Properties predicted by machine learning for real and hypothetical materials (not calculations):

When Ba3SrPa2O9 (barium strontium protactinium oxide) in C2, No. 5 is calculated with ML-r²SCAN, the high-frequency dielectric constant is 3.91. When Ru2TiPdO6 in R-3 is calculated with ML-r2SCAN+U, the valence-band hole effective mass is 2.74 m₀. We ran ML-r²SCAN on La2Rh2AlC (lanthanum rhodium aluminum carbide) in Immm, No. 71 (remark: without LO-TO splitting) and found that its highest phonon wavenumber at q = 0 (without LO–TO splitting) is 833 cm^-1. We ran ML-r2SCAN+rVV10 on Te3Ir2C4S9 in Pnma and found that its estimated Eg is 0.94 eV.